Estimated by a model fitted to DFT

ML-r²SCAN+rVV10 run on cubic VH2(111) on hexagonal NbSe2(0001) finished: work of separation (WoS) = 1.2 J/m^2